crystal & symmetry & functional & mean sound velocity v_m [km/s] \\
\hline
CaPt3Si & P4mm & ML-r2SCAN & 2.52 \\